Approximate values from a learned model for possibly hypothetical materials

* P-6m2 WN(10-12) on P61 In2Se3(10-10): ML-r²SCAN+rVV10 with HSE06 band edges (remark: this method failed a lab check) barrier height ΦBn 0.55 eV
* amorphous Si54K33Y13 oxide: ML-r²SCAN+rVV10 (remark: a learned potential made the glass) E-modulus 47.0 GPa
* ScN(100) [Fm-3m]/RbNdO2(10-14) [R-3m] stack: ML-r²SCAN+rVV10 with HSE06 band edges (remark: 4f levels left out) barrier height for holes going from the film to the substrate 2.33 eV
* KSc(PO4)2 (space group No. 11): ML-r²SCAN+U (remark: without LO-TO splitting) highest-frequency Γ mode without LO–TO splitting 1292 cm-1
* (150) Mg3ZnO surface (space group No. 63): ML-r2SCAN E_vac − EF 3.52 eV
* GeP2S5 (space group P63/mmc): ML-r²SCAN+rVV10 formation enthalpy -0.12 eV atom⁻¹
* YO0.91N0.39–GaN interface: ML-r²SCAN with hybrid band edges (remark: a learned potential made the glass; this method failed a lab check) barrier height for electrons going from the semiconductor to the insulator 0.75 eV
* MgZrN2 (space group R-3m), neutral N vacancy, N-rich: ML-r2SCAN energy of formation 3.63 eV
* a-Al0.67Nb0.2Zr0.13O1.765: ML-r²SCAN+rVV10 (remark: a learned potential made the glass) E-modulus 139 GPa
* Zn3(PO4)2 (space group No. 43): ML-HSE06 ion-clamped dielectric constant 2.64
* a-Ti0.4Ta0.23Zr0.21Hf0.16O2.115: ML-r²SCAN+rVV10 (remark: a learned potential made the glass) E-modulus 121 GPa
* Ag(100)/single-layer InSe: ML-r²SCAN+rVV10 with HSE06 band edges (remark: this method failed a lab check) barrier height ΦBn 0.12 eV
* C10H8Cl4O6Sn (space group No. 15), nitrogen substituting for oxygen: ML-HSE06 (remark: further charges may be stable) transition level ε(0/+1) measured from the VBM 0.60 eV
* Nd2Cd5S8 (space group P2/m): ML-r2SCAN clamped-ion permittivity ε∞ computed with the r2SCAN functional 6.62
* Cu2Bi9Mo3O23 (space group P2/m): ML-HSE06 predicted electronic band gap 1.35 eV
* NiTe2/single-layer SnSe2: ML-r²SCAN+rVV10 energy per unit area to separate the interface into unrelaxed slabs 0.32 J/m2
* CuGaMoO5 (space group Pbca), (010) surface, from the bulk band edges: ML-r2SCAN VBM depth below vacuum 5.89 eV
* junction between Al0.0625Ga0.9375As0.8125Sb0.1875 and In0.25Ga0.75As0.0625P0.9375 grown on GaAs(001): ML-HSE06 with spin–orbit coupling (remark: this method failed a lab check) barrier height for electrons going from the first layer to the second layer 0.21 eV
* Ca9SiP12 (space group No. 187): ML-r²SCAN and r²SCAN+rVV10 ion-clamped dielectric constant 8.1
* ZnFe2Pd3 (space group No. 69): ML-r2SCAN G-modulus 58 GPa
* WS2(0001) [P6_3/mmc]/Ba2SnO4(001) [I4/mmm] stack: ML-r²SCAN+rVV10 with HSE06 band edges barrier height for holes going from the film to the substrate 0.05 eV
* Pt(110)/single-layer ZrS3: ML-r²SCAN+rVV10 energy per unit area to separate the interface into unrelaxed slabs 2.29 J/m2
* Ag2ZnInS4 (space group No. 82): ML-HSE06 predicted electronic band gap 0.00 eV
* Dy5Si2BO13 (space group P-1): ML-r2SCAN mh 7.5 m0
* Y2Au3Ga4Al (space group P-4m2): ML-r2SCAN predicted electronic band gap 0.00 eV
* NbRh3(110) [Pm-3m]/In2O3(100) [C2/m] stack: ML-r²SCAN+rVV10 (remark: this method failed a lab check) work of separation 2.28 J/m2
* LaSc2Cu9 (space group No. 166): ML-r2SCAN bare plasma frequency ωpl 3.64 eV
* PO2 (space group No. 138): ML-r²SCAN+rVV10 (remark: without LO-TO splitting) highest-frequency Γ mode without LO–TO splitting 1282 cm-1
* LiSc(IO3)4 (space group No. 2): ML-r²SCAN and r²SCAN+rVV10 ion-clamped dielectric constant 3.95
* In0.9375Ga0.0625As/Zn0.5Mg0.5S0.25Te0.75 on In0.625Al0.375As(001): ML-HSE06 with spin–orbit coupling (remark: this method failed a lab check) barrier height for holes going from the first layer to the second layer 0.49 eV
* SrSmGa3O7 (space group No. 35): ML-r2SCAN ion-clamped dielectric constant 3.40
* YHfTaO6 (space group No. 8): ML-r²SCANh ion-clamped dielectric constant 4.11